Values estimated by a neural network for possibly hypothetical materials (not simulated directly)

Task: estimate the ML-r²SCAN result for a-Al$_{0.88}$B$_{0.12}$O$_{1.5}$ (remark: a learned potential made the glass).
Answer: static dielectric constant ε$_0$ 7.9

Q: What does ML-r²SCAN give for a-Nb$_{0.23}$Ga$_{0.21}$Se$_{0.56}$ (remark: a learned potential made the glass)?
A: The static dielectric constant ε$_0$ is 15.2.

Task: estimate the ML-r²SCAN result for a-Ti$_{0.61}$La$_{0.31}$Nb$_{0.08}$O$_{1.885}$ (remark: a learned potential made the glass).
Answer: static dielectric constant ε$_0$ 27.2

Task: estimate the ML-r²SCAN result for a-Te$_{0.72}$Al$_{0.28}$O$_{1.86}$ (remark: a learned potential made the glass).
Answer: static dielectric constant ε$_0$ 15.4